Predictions of a model fitted to DFT for possibly hypothetical materials (not calculations)

ML-r²SCAN run on YB2 on CdTe(110) finished: interface energy = 0.49 J/m²